Surrogate-model predictions

monoclinic HfO2, Mo on Hf's site next to Ti on Hf's site / ML-estimated HSE06 (remark: shallow levels aren't counted) / ε(-1/-2) above the valence band maximum 4.77 eV
4H-SiC (space group P63mc), As_Si-Mn_C complex / surrogate HSE06 (remark: shallow levels aren't counted) / transition level above valence band (+2/+1) 1 eV